A fitted model's guesses for real and hypothetical materials (not simulated directly):

At the ML-r2SCAN+rVV10 level, Fm-3m MgO(100) on Fm-3m Cu(111), fit 3 (remark: this method failed a lab check) shows a work of separation of 0.94 J/m².

At the ML-r2SCAN+rVV10 level, a NbFeSb(110)/bcc W(110) stack (remark: this method failed a lab check) shows a work of separation of 4.85 J/m².

At the ML-r2SCAN+rVV10 level, P63mc GaN(10-10) on Pm-3m TmMg(111) (remark: this method failed a lab check) shows a work of separation of 3.15 J/m².

At the ML-r2SCAN+rVV10 level, a Cu2CdSnTe4(001)/monoclinic HfO2(10-1) stack (remark: this method failed a lab check) shows a work of separation of 0.64 J/m².

According to ML-r2SCAN+rVV10, a Cu(111)/Pt3Ge2(100) stack (remark: this method failed a lab check) has a work of separation of 2.99 J/m².

At the ML-r2SCAN+rVV10 level, a CaMoO4(101)/Cu2CdGeTe4(001) stack (remark: this method failed a lab check) shows a work of separation of 0.46 J/m².

At the ML-r2SCAN+rVV10 level, an Ag2SO4(111)/YCuO2(11-20) stack (remark: this method failed a lab check) shows a work of separation of 1.33 J/m².

At the ML-r2SCAN+rVV10 level, P63/mcm Sc5Si3(0001) on Fm-3m CaO(100) (remark: this method failed a lab check) shows a work of separation of 1.20 J/m².

At the ML-r2SCAN+rVV10 level, a NaF(100)/BiF3(010) stack, coincidence cell 2 (remark: this method failed a lab check) shows a work of separation of 0.39 J/m².

According to ML-r2SCAN+rVV10, a Ba2NF(10-11)/YCuO2(10-10) stack (remark: this method failed a lab check) has a work of separation of 0.73 J/m².

At the ML-r2SCAN+rVV10 level, a ThSe(100)/YMg(111) stack (remark: this method failed a lab check) shows a work of separation of 1.51 J/m².

At the ML-r2SCAN+rVV10 level, a SrTiO3(100)/LaSF(001) stack (remark: this method failed a lab check) shows a work of separation of 0.93 J/m².

According to ML-r2SCAN+rVV10, a CdF2(111)/BaBr2(100) stack, coincidence cell 2 (remark: this method failed a lab check) has a work of separation of 0.57 J/m².

According to ML-r2SCAN+rVV10, Pmmn Cu3Sn(001) on P63/mmc LiO(10-10) (remark: this method failed a lab check) has a work of separation of 0.66 J/m².

At the ML-r2SCAN+rVV10 level, an Au(100)/NaYS2(0001) stack (remark: this method failed a lab check) shows a work of separation of 0.50 J/m².

At the ML-r2SCAN+rVV10 level, P4/nmm BiOF(001) on Fd-3m MgSc2S4(110) (remark: this method failed a lab check) shows a work of separation of 0.69 J/m².

At the ML-r2SCAN+rVV10 level, a Fe(110)/CaPdF6(10-11) stack, coincidence cell 2 (remark: this method failed a lab check) shows a work of separation of 3.61 J/m².

At the ML-r2SCAN+rVV10 level, a NaF(100)/Ca3GeO(121) stack (remark: this method failed a lab check) shows a work of separation of 0.45 J/m².

According to ML-r2SCAN+rVV10, a PdS(110)/CoSi2(111) stack (remark: this method failed a lab check) has a work of separation of 1.86 J/m².

According to ML-r2SCAN+rVV10, a CuS(0001)/Cu(110) stack, coincidence cell 4 (remark: this method failed a lab check) has a work of separation of 2.07 J/m².

At the ML-r2SCAN+rVV10 level, I4/mmm TaNi2(110) on P42/mnm SnO2(100), fit 2 (remark: this method failed a lab check) shows a work of separation of 3.06 J/m².

At the ML-r2SCAN+rVV10 level, P63/mmc Ti2AlN(10-10) on P63mc CdSe(10-10) (remark: this method failed a lab check) shows a work of separation of 0.96 J/m².

At the ML-r2SCAN+rVV10 level, Fm-3m Yb(100) on R-3c TeO3(12-32) (remark: this method failed a lab check) shows a work of separation of 6.56 J/m².

At the ML-r2SCAN+rVV10 level, a BaTe2(100)/NbPd3(001) stack (remark: this method failed a lab check) shows a work of separation of 2.29 J/m².

At the ML-r2SCAN+rVV10 level, a Ta2N(10-10)/Li2O(111) stack (remark: this method failed a lab check) shows a work of separation of 1.61 J/m².

At the ML-r2SCAN+rVV10 level, a hexagonal ZnS(0001)A [4H polytype]/ZnSnO3(11-20) stack (remark: this method failed a lab check) shows a work of separation of 1.67 J/m².

At the ML-r2SCAN+rVV10 level, P21/c MoO2(10-1) on C2/c GdNbO4(010) (remark: this method failed a lab check) shows a work of separation of 1.33 J/m².

According to ML-r2SCAN+rVV10, a BAs(111)B/4H SiC(10-10) stack (remark: this method failed a lab check) has a work of separation of 2.96 J/m².

According to ML-r2SCAN+rVV10, a SrCO3(001)/rhombohedral InSe(0001) stack (remark: this method failed a lab check) has a work of separation of 0.27 J/m².

At the ML-r2SCAN+rVV10 level, P213 CoSi(100) on C2/m TaAs2(20-1) (remark: this method failed a lab check) shows a work of separation of 2.26 J/m².

At the ML-r2SCAN+rVV10 level, a Ba2HfS4(110)/ZnSe(111)A stack (remark: this method failed a lab check) shows a work of separation of 0.72 J/m².

According to ML-r2SCAN+rVV10, a Hf5Ge3(10-10)/Nb5Si3(100) stack (remark: this method failed a lab check) has a work of separation of 4.05 J/m².